Output of a DFT surrogate for materials that may not exist:

At the ML-DFT (r2SCAN) level, orthorhombic CdN2Si (space group Pna2_1) shows a highest longitudinal piezoelectric constant e of 0.9 C/m².
According to ML-DFT (r2SCAN), PbEr2S4 (space group Pnma) (remark: 4f levels left out) has an estimated volume deformation potential of the band gap a_V of 2.7 eV.
At the ML-r2SCAN+rVV10 level, orthorhombic As2Sc3Se (space group Immm) shows a minimum unscreened plasma energy over polarizations of 3.9 eV.
At the ML-DFT (r2SCAN) level, monoclinic AsCsHfS (space group P2_1/m) shows a reflectivity below the band gap of 0.22.
According to ML-DFT (r2SCAN), tetragonal InIr2Pt (space group I4/mmm) has a Drude plasma energy (maximum over directions) of 5.5 eV.
At the ML-DFT (r2SCAN) level, NbFeNi14 (space group P4/mmm) shows a ρ_0λ along the best axis of 12 ×10⁻¹⁶ Ω m².
According to ML-DFT (r2SCAN), V4TiSi2 (space group Ima2) has an energy advantage of parallel spin alignment over the best alternative arrangement of -2 meV per magnetic atom.
According to ML-hybrid DFT (HSE06), monoclinic C8H18N2O9 (space group P2/c) has a reflectivity below the band gap of 0.044.
According to ML-DFT (r2SCAN), rhombohedral Ba6Ge4Mg4Sc7 (space group R3m) has an elastic constant C33 of 56 GPa.
According to ML-r2SCAN+rVV10, orthorhombic PdRhSr6 (space group Amm2) has a Θ_D of 166 K.
According to ML-DFT (r2SCAN), monoclinic C3Cr2Hf2 (space group C2/m) has a vibrational Helmholtz free energy at 298 K of 42 meV per atom.
At the ML-r2SCAN + spin-orbit coupling level, tetragonal ILi (space group P4/nmm) shows a SOC-induced conduction-band spin splitting of 0 meV.
According to ML-DFT (r2SCAN), hexagonal CMo2Sn (space group P6_3/mmc) has a √⟨v_F²⟩ of 5.1 ×10⁵ m/s.
At the ML-DFT (r2SCAN) level, Ba2Ca4Ga2Cu3Pt (space group R-3m) shows a minimum unscreened plasma energy over polarizations of 1.9 eV.
According to ML-DFT (r2SCAN), monoclinic N3RuSi3 (space group C2/m) has an atomic volume of 11 Å³ per atom.
At the ML-DFT (r2SCAN) level, amorphous B16Co38Fe46 (remark: a learned potential made the glass) shows a ⟨CN⟩ of 12.
At the ML-r2SCAN+rVV10 level, Sr8Pd3Pt (space group R-3) shows an average interband ε₂ between 800 and 2500 nm of 30.
At the ML-DFT (r2SCAN) level, monoclinic CrSe4TiV (space group Cm) shows a vibrational Helmholtz free energy at 100 K of 30 meV per atom.
At the ML-DFT (r2SCAN) level, tetragonal Al2Ge2Y (space group I4/mmm) shows a mean sound velocity v_m of 2.5 km/s.
At the ML-r2SCAN+rVV10 level, Sb4At3Au3Br18F3 (space group P63/mmc) shows a √⟨v_F²⟩ of 1.9 ×10⁵ m/s.
According to ML-DFT (r2SCAN), CrCu7Si8O32 (space group I-42m) has a magnetic polarization J of 0.03 T.
At the ML-r2SCAN+rVV10 level, orthorhombic CeSr2Te5Y (space group Cmc2_1) shows a vibrational Helmholtz free energy at 200 K of -22 meV per atom.
According to ML-DFT (r2SCAN), trigonal In2Ni2Sn (space group P-3m1) has an E_coh of 3.6 eV per atom.
According to ML-r2SCAN shifted to the HSE06 gap, trigonal Gd2O7Si2 (space group P321) has a V-number of 72.
According to ML-DFT (r2SCAN), orthorhombic B3NiTi2 (space group Cmcm) has an atomic volume of 9.4 Å³ per atom.
At the ML-r2SCAN+U level, HfMo2O8 (space group C2/c) shows a magnetization M of 0.00 μB per atom.
At the ML-DFT (r2SCAN) level, rhombohedral Ag2ScZn9 (space group R-3m) shows a solar absorptance α_s (opaque) of 38 %.
At the ML-DFT (r2SCAN) level, orthorhombic CMgN8Sc9 (space group Cmcm) shows a density of states at the Fermi level of 0.09 per eV per atom.
According to ML-DFT (r2SCAN), Pb2Pt5Al5 (space group C2/m) has an E_coh of 5.0 eV per atom.
According to ML-r2SCANh, triclinic Cr5La14O54W7 (space group P1) has an estimated minimum direct band gap of 1.6 eV.
At the ML-DFT (r2SCAN) level, tetragonal AlSn3Zr12 (space group P4/mmm) shows an intensity reflection coefficient at 633 nm of 55 %.
According to ML-DFT (r2SCAN), Na2Zn3O4 (space group C2/c) has a P-wave velocity V_P of 5.4 km/s.